Machine-learning estimates, not calculations

1. monoclinic HfO2, P at the O position paired with F at the O position: estimated HSE06 hybrid DFT (remark: shallow levels aren't counted) (0/2−) defect level above the top of the valence band 5.59 eV
2. sinoite (Si2N2O), Y at the Si position paired with P at the Si position: ML-HSE06 hybrid DFT (remark: shallow levels aren't counted) (0/2−) defect level above the top of the valence band 5.24 eV
3. alpha-Al2O3, F interstitial paired with Y at the Al position: estimated HSE06 hybrid DFT (remark: shallow levels aren't counted) (+/0) defect level above the top of the valence band 0.77 eV
4. ceria (CeO2) (Fm-3m), Zr at the Ce position paired with Ca at the Ce position: ML-HSE06 hybrid DFT pairing energy (isolated defects minus complex) for (Ca_{Ce}-Zr_{Ce})[2−] from Ca_{Ce}[2−] + Zr_{Ce}[0] 0.25 eV
5. GaSb (gallium antimonide), H interstitial paired with La at the Ga position: ML-estimated HSE06 hybrid DFT (remark: shallow levels aren't counted) (+/−) defect level above the top of the valence band 0.51 eV
6. monoclinic ZrO2, vanadium interstitial paired with the N interstitial: ML-predicted HSE06 hybrid DFT pairing energy (isolated defects minus complex) for neutral pair from neutral constituents 2.96 eV
7. zinc-blende Si0.5Ge0.5 (F-43m), Ga at the Si position paired with Bi at the Ge position, an ordered alloy: ML-estimated HSE06 hybrid DFT pairing energy (isolated defects minus complex) for Fermi energy at the valence band edge 0.47 eV
8. 4H-SiC (P63mc), Y at the C position paired with B at the Si position: ML-predicted HSE06 hybrid DFT pairing energy (isolated defects minus complex) for (B_{Si}-Y_{C})[0] from B_{Si}[−] + Y_{C}[+] 2.45 eV
9. c-BAs, H interstitial paired with Fe at the B position: ML-predicted HSE06 hybrid DFT pairing energy (isolated defects minus complex) for (Fe_{B}-H_{i})[2−] from Fe_{B}[−] + H_{i}[−] -0.18 eV
10. alpha-quartz SiO2 (P3221), K interstitial paired with a vacant O site: ML-estimated HSE06 hybrid DFT pairing energy (isolated defects minus complex) for (Va_{O}-K_{i})[+] from Va_{O}[0] + K_{i}[+] 0.15 eV
11. ZnO (zinc oxide), Sn at the Zn position paired with La at the Zn position: estimated HSE06 hybrid DFT (remark: shallow levels aren't counted) (3+/2+) defect level above the top of the valence band 1.98 eV
12. anatase TiO2, vacancy-assisted diffusion of substitutional Y on Ti sites, charge state -5: surrogate HSE06 hybrid DFT migration barrier 2.35 eV
13. CdTe (cadmium telluride), diffusion of interstitial Si, charge state +1: ML-r2SCAN meta-GGA migration barrier 0.57 eV
14. GaAs (gallium arsenide), diffusion of interstitial Co, charge state +2: ML-r2SCAN meta-GGA migration barrier 0.48 eV
15. AlAs (aluminum arsenide), diffusion of interstitial C, charge state +2: ML-estimated r2SCAN meta-GGA migration barrier 1 eV
16. MgO (magnesium oxide), vacant O site paired with Be at the Mg position: estimated HSE06 hybrid DFT (remark: shallow levels aren't counted) (2+/+) defect level above the top of the valence band 3.03 eV
17. ordered Hf0.5Zr0.5O2 (Pc), Zn at the Zr position paired with Ta at the Hf position, an ordered alloy: estimated HSE06 hybrid DFT (remark: shallow levels aren't counted) (3−/5−) defect level above the top of the valence band 5.39 eV
18. InGaZnO4 (indium gallium zinc oxide) (P2/m), Lu at the In position paired with an In-on-O antisite defect, an ordered alloy: ML-HSE06 hybrid DFT (remark: shallow levels aren't counted) (3+/+) defect level above the top of the valence band 1.87 eV
19. rutile GeO2 (P42/mnm), Mg on Ge's site next to Sb on Ge's site: surrogate HSE06 hybrid DFT pairing energy (isolated defects minus complex) for Fermi energy at the valence band edge 0.12 eV
20. AlN (aluminum nitride), Si at the N position paired with La at the Al position: ML-predicted HSE06 hybrid DFT pairing energy (isolated defects minus complex) for (La_{Al}-Si_{N})[3+] from La_{Al}[0] + Si_{N}[3+] 1.82 eV
21. cubic BN, Sr at the B position paired with C at the N position: ML-estimated HSE06 hybrid DFT pairing energy (isolated defects minus complex) for (C_{N}-Sr_{B})[2−] from C_{N}[−] + Sr_{B}[−] -1.55 eV
22. β-Ga2O3 (C2/m), H interstitial paired with P at the O position: ML-estimated HSE06 hybrid DFT pairing energy (isolated defects minus complex) for (P_{O}-H_{i})[6+] from P_{O}[5+] + H_{i}[+] -1.34 eV
23. ZnTe (zinc telluride), diffusion of interstitial Cr, charge state +1: ML-estimated r2SCAN meta-GGA migration barrier 0.35 eV
24. wurtzite BeO (P63mc), N interstitial paired with a vacant Be site: ML-estimated HSE06 hybrid DFT (remark: shallow levels aren't counted) (+/0) defect level above the top of the valence band 1.97 eV
25. Cu2O (Pn-3m), S migration by the interstitial mechanism, cuprite, charge +2: ML-predicted r2SCAN meta-GGA migration barrier 0.72 eV
26. cubic In2O3, Mn interstitial paired with Zr at the In position: ML-HSE06 hybrid DFT pairing energy (isolated defects minus complex) for (Zr_{In}-Mn_{i})[3+] from Zr_{In}[+] + Mn_{i}[2+] -0.72 eV
27. GaP (gallium phosphide), diffusion of interstitial N, charge state +1: ML-r2SCAN meta-GGA migration barrier 1.43 eV
28. wurtzite GaN (P63mc), Al on Ga's site next to interstitial Fe: ML-estimated HSE06 hybrid DFT (remark: shallow levels aren't counted) (+/0) defect level above the top of the valence band 2.65 eV
29. Ge, diffusion of interstitial Ga, charge state +3: estimated r2SCAN meta-GGA migration barrier 0.77 eV
30. rock-salt TiC, vacancy-assisted diffusion of substitutional Ba on Ti sites: ML-predicted r2SCAN meta-GGA migration barrier 4.88 eV
31. InP (indium phosphide), Zn at the In position paired with B at the In position: ML-HSE06 hybrid DFT pairing energy (isolated defects minus complex) for neutral pair from neutral constituents -0.05 eV
32. rhombohedral LaAlO3, N interstitial paired with Be at the La position: ML-HSE06 hybrid DFT pairing energy (isolated defects minus complex) for Fermi energy at the valence band edge 2.33 eV